Estimated by a model fitted to DFT

Na3OCl(110) covered by RuTe2(100) | ML-predicted r2SCAN+rVV10 | ideal work of separation: 0.56 J m-2
Fe2O3(0001) covered by MgMoN2(0001) | ML-predicted r2SCAN+rVV10 | ideal work of separation: 3.36 J m-2